Compound & Symmetry & System & Functional & Remark & Result \\
\hline
Nd28Ru2O41 (neodymium ruthenium oxide) & P-3, trigonal & neutral V_{Nd} defect, at the Nd-rich extreme & ML-r2SCAN & - & formation energy 4.66 eV \\
BaScCuTe3 (barium scandium copper telluride) & Cmcm, orthorhombic & La_{Ba} defect & ML-r²SCAN+rVV10 with HSE06 band edges & further charges may be stable & charge-state transition level (0/1+) referenced to the VBM 0.85 eV \\
Ga2SSe & P321, trigonal & neutral V_{Se} defect, at the Se-rich extreme & ML-r2SCAN & - & formation energy 2.99 eV \\
a-Si0.8Al0.2O1.9 & - & - & ML-r2SCAN & a learned potential made the glass & estimated band gap E_g including band-tail states 4.99 eV \\
Bi3NiO6 (bismuth nickel oxide) & P1, triclinic & - & ML-r²SCAN+U & - & m_h 3.6 mₑ \\
fluorine in titanium at 500 K & - & - & ML-r2SCAN & - & Gibbs energy of GB segregation -0.19 eV \\
K5MnMo6O19 & Pmn21 & - & ML-r²SCAN+U and HSE06 & - & ε_∞ 4.83 \\
Sr(001) on MoN(10−10) (δ-MoN structure) & - & - & ML-r²SCAN+rVV10 & this method failed a lab check & interface separation energy 1.77 J m-2 \\